{"compound": "In2Sb2Te3S3", "space_group": "P21/c", "system": "temperature: 300", "method": "ML-r2SCAN+rVV10", "mean lattice thermal conductivity with one isotope of each element at 300 K by the Boltzmann equation in r2SCAN [W/(m K)]": 0.91}